Task: estimate the ML-r2SCAN result for KNa2GdBr6 (P21).
Answer: hole mass 5.7 m_e

Q: What does ML-r2SCAN give for BaPd5Sr2 (I4/mmm)?
A: The bulk modulus is 62 GPa.

Task: estimate the ML-r2SCAN with HSE06 band edges result for an interstitial hydrogen atom in Na2FeO4 (Fd-3m) (remark: further charges may be stable).
Answer: transition level above valence band (+1/0) 1.75 eV

Q: What does ML-r2SCAN+rVV10 with HSE06 band edges give for LaYO3(100) with a SrCO3(101) overlayer?
A: The valence offset (film less substrate) is -1.01 eV.

Q: What does ML-r2SCAN+rVV10 give for C18H14N4O6Mg (P-1)?
A: The hole mass is 11.1 m_e.

Q: What does ML-r2SCAN+rVV10 give for the Cs2Se3(010)/cubic PbTiO3(110) interface (remark: this method failed a lab check)?
A: The work of separation is 0.55 J/m².

Task: estimate the ML-DD-RSH-CAM result for sulfur substituting for arsenic in Sr3As4 (Fdd2) (remark: further charges may be stable).
Answer: transition level above valence band (+1/0) 0.50 eV

Task: estimate the ML-r2SCAN result for IrZnGa(010) (C2/c).
Answer: adsorption energy of CO by r2SCAN -1.64 eV

Task: estimate the ML-PBEsol result for Gd7Ni16 (I-42m).
Answer: formation energy -0.36 eV/atom

Q: What does ML-r2SCAN with hybrid band edges give for amorphous Hf2Y2O7 on monolayer MoTe2 (remark: a learned potential made the glass; this method failed a lab check)?
A: The electron barrier is 2.47 eV.

Task: estimate the ML-r2SCAN result for LaInAgBPt (P4mm).
Answer: formation energy -0.55 eV/atom

Task: estimate the ML-r2SCAN+rVV10 result for Ga17In8Te75 glass (remark: a learned potential made the glass).
Answer: density 5.56 g/cm³